Within ML-r2SCAN+U, InGa4FeCoRh2O10 in P-3m1, #164 is found to have a bulk modulus of 184 GPa.

Ga2Se2S in I4_1md, #109 was studied in ML-TASK, where its predicted band gap equals 3.22 eV.

Al3Ag on amorphous ZrO2 was studied in ML-r2SCAN (remark: a learned potential made the glass), where its unrelaxed work of separation equals 1.96 J/m².

Within ML-r2SCAN+rVV10 with HSE06 band edges, SnTe(100) (Fm-3m) with a PdCoO2(01-12) (R-3m) overlayer (remark: this method failed a lab check) is found to have an electron barrier of 0.36 eV.